| Crystal | Symmetry | Case | Theory | Remark | Result |
|---|---|---|---|---|---|
| Sr2BiI | C2/c | - | ML-r2SCAN+rVV10 | - | hole mass 1.03 m_e |
| Ga5Cu3Sc2 | No. 99 | - | ML-r2SCAN | - | energy of formation -0.39 eV/atom |
| Al2CdSiP4 | No. 121 | interstitial fluorine (F_i) | an ML model of the study of a defect (r2SCAN+rVV10, against HSE06's band edges) | further charges may be stable | defect's formation energy in mid-gap, under the growth that favours it 1.98 eV |
| interface between WGe2 and InGaAs2 (110) | - | - | ML-r2SCAN | - | interface energy 1.21 J/m² |
| ML SnO contacted by NiAl (110) | - | - | ML-r2SCAN+rVV10 | - | unrelaxed work of separation 1.15 J/m² |
| In2Zn3Te2S3 | No. 2 | - | ML-r2SCAN+rVV10 | - | energy of formation -0.65 eV/atom |
| Ti7Zn8SiN16 | No. 1 | (1 1 -1) face | ML-r2SCAN | - | surface energy 1.68 J/m2 |
| ScCuBaS3 | No. 63 | substitutional zirconium impurity at the scandium site (Zr_Sc) | ML-HSE06 | further charges may be stable | transition level above valence band (+1/0) 1.59 eV |
| In2IrSr | No. 63 | (0 1 0) face | ML-r2SCAN | - | work function 2.42 eV |
| TlCs3F6 | No. 69 | - | ML-r2SCAN | - | hole mass 3.9 m_e |
| RhInCd7Sc23 | No. 5 | - | ML-r2SCAN | - | predicted band gap 0.00 eV |
| La6YSbN5 | P63/mmc | neutral Sb vacancy, Sb-rich | ML-r2SCAN | - | defect formation energy 2.91 eV |
| amorphous H65Zn35 oxynitride with 31% N | - | - | ML-r2SCAN+rVV10 | a learned potential made the glass | Young's modulus 66 GPa |
| Hf2Cr6N7 | No. 13 | - | ML-r2SCAN | - | shear modulus 139 GPa |
| CuK15Si16O16N16 | No. 1 | - | ML-r2SCAN | - | hole mass 8.7 m_e |
| Ba0.5Ca0.5Zr0.75Ge0.25O3–SrSnO3 heterointerface, (001) orientation, at the in-plane lattice constant of PbTiO3 | - | - | an ML model of a dielectric-dependent hybrid + SOC | this method failed a lab check | electron barrier from the first layer into the second -1.59 eV |
| ZrTa14Nb | Fmm2 | - | ML-r2SCAN | - | bulk modulus 191 GPa |
| Ca4Y2NpAs5 | P21/c | - | ML-r2SCAN | - | predicted band gap 0.00 eV |
| P4/mmm SrNb4O6(001) on P4/mmm TlAlF4(001) | - | - | ML-r2SCAN+rVV10 | this method failed a lab check | work of separation 0.66 J/m² |
| Ni5Sc2Si | No. 55 | - | ML-r2SCAN | - | shear modulus 63 GPa |
| Al2SiO5 | No. 15 | Al and Si on each other's sites, charge: 0 | ML-r2SCAN | - | energy to exchange two nearby atoms 0.98 eV |
| Ru2RhMg | No. 12 | (1 0 -1) face | ML-r2SCAN | - | surface energy 2.04 J/m2 |
| BeTl4O7 | No. 31 | - | ML-r2SCAN+rVV10 | - | static permittivity 20.4 |
| K2O/Na2O-doped SiO2 glass (16.1 mol% K2O and 8.1 mol% Na2O) | - | - | ML-r2SCAN with HSE06's shift | a learned potential made the glass; this method failed a lab check | predicted Tauc gap 5.73 eV |